Output of a DFT surrogate for possibly hypothetical materials.

ML-r2SCAN run on PdBe12 (I4/mmm) finished: shear modulus G = 106 GPa
ML-r2SCAN with HSE06 band edges run on AgCuHgSiS4 (I-4), scandium on the copper site (ScCu), in the growth that favours it most (remark: further charges may be stable) finished: formation energy (E_F = E_g/2) = 1.31 eV
ML-r2SCAN+rVV10 run on Sr2Zr18GaH16S8Br2 (P1) finished: plasma frequency = 1.69 eV
an ML model of a dielectric-dependent hybrid+SOC run on sodium tantalate/lead metastannate heterojunction on SrTiO3(001) (remark: this method failed a lab check) finished: E_v(first layer) - E_v(second layer) = -0.87 eV
ML-r2SCAN run on amorphous hafnium silicate with a Sr3Hf metal gate (remark: a learned potential made the glass; this method failed a lab check) finished: effective work function of the metal on the dielectric = 3.64 eV
ML-r2SCAN run on Pt2InSn2 (P63/mmc) finished: plasma frequency = 5.82 eV
ML-r2SCAN+rVV10 with HSE06 band edges run on strontium hydride chloride (001) (P4/nmm) grown on beryllium silicon nitride (010) (Pna21) finished: E_v(film) - E_v(substrate) = 0.02 eV
ML-r2SCAN+rVV10 with HSE06 band edges run on strontium fluoride (110) (Fm-3m) grown on indium oxide (100) (Ia-3) finished: E_v(film) - E_v(substrate) = -2.44 eV